monolayer PtS2 on RhTe2; ML-r2SCAN+rVV10 with HSE06 band edges (remark: this method failed a lab check); electron barrier height: 0.88 eV
1L-SnSe in contact with Cu (111); ML-r2SCAN+rVV10 with HSE06 band edges (remark: this method failed a lab check); electron barrier height: 0.71 eV
1L-GaTe in contact with Fe (110); ML-r2SCAN+rVV10 with HSE06 band edges (remark: this method failed a lab check); electron barrier height: 0.63 eV
1L-PtTe2 in contact with Pd (100); ML-r2SCAN+rVV10 with HSE06 band edges (remark: this method failed a lab check); electron barrier height: 1.01 eV